Machine-learning estimates for real and hypothetical materials (not simulated directly).

[ML-DD-RSH-CAM] thallium gallium ditelluride (space group P4/nmm), vacancy on the Te sublattice (VTe) (remark: further charges may be stable): transition level above valence band (0/-1) = 0.6 eV